These calculated values have been blurred a little, so none is exact

approximate DFT-HSE06 predicts that the complex formed by silicon-site aluminum and antisite carbon on the silicon sublattice in 3C-carborundum has a binding energy E<sub>b</sub> for E<sub>F</sub> at midgap (positive means attraction) of 0.01 eV.